Surrogate-model predictions

| formula | method | remark | result |
|---|---|---|---|
| P6/mmm ScB2 (10-11) on top of P4/mmm FePt (101) | ML-r²SCAN+rVV10 | - | work of separation per unit area 3.86 J/m2 |
| P2_1/c As2S3 (010) on top of Fd-3m ZnGa2O4 (110) | ML-r²SCAN+rVV10 | - | work of separation per unit area 0.7 J/m2 |
| film of Pd (111) on Mo2C (110) (ζ-Fe2N structure) | ML-r²SCAN+rVV10 | this method has passed no lab check, and failed one on pairs that react | interface separation energy 4.21 J/m2 |
| Cmce Ga (111) on top of P6_3/mmc Zr (10-10) | ML-r²SCAN+rVV10 | - | work of separation per unit area 3.26 J/m2 |